# Surrogate-model predictions for real and hypothetical materials (not first-principles results)

We ran ML-DFT (r2SCAN) on tetragonal Cs2K2OBr2 in I4/mmm and found that its static dielectric constant κ is 8.7.

We ran ML-r2SCAN and HSE06 on orthorhombic SrYAl3O7 in Cmm2 and found that its static dielectric constant κ is 10.3.

When monoclinic CuGa(GeO4)2 in C2/m is calculated with ML-DFT (r2SCAN), the static dielectric constant κ is 19.3.

We ran ML-DFT (r2SCAN) on orthorhombic RbLa2CuTe4 in Cmcm and found that its static dielectric constant κ is 14.6.

When triclinic CuIn3Se5 in P1 is calculated with ML-r2SCAN and r2SCAN+rVV10, the static dielectric constant κ is 12.0.

We ran ML-r2SCAN and r2SCAN+rVV10 on monoclinic Cs4CrCuGe4As2S16 in P21/c and found that its static dielectric constant κ is 7.8.

We ran ML-r2SCAN+U and HSE06 on Pb2FeBiO7 in Imma and found that its static dielectric constant κ is 31.7.

When hexagonal PtS2 in P63mc is calculated with ML-r2SCAN and r2SCAN+rVV10, the static dielectric constant κ is 13.7.